| Compound | Space group | Case | Functional | Remark | Result |
|---|---|---|---|---|---|
| cubic GaAl3As4 | P-43m, no. 215 | Mg dopant on a Ga site (Mg_Ga) | ML-r2SCAN with HSE06 band edges | further charges may be stable | transition level above valence band (0/-1) 0.07 eV |
| Si0.56La0.44O1.124N0.437 glass | - | - | ML-r2SCAN | a learned potential made the glass | formation energy -2.75 eV/atom |
| amorphous S85Y9Sc6 oxynitride with 12% N | - | - | ML-r2SCAN | a learned potential made the glass | formation energy -2.13 eV/atom |
| ZnSe(001)–ScCu interface | - | - | ML-r2SCAN with HSE06 band edges | this method failed a lab check | electron barrier 0.64 eV |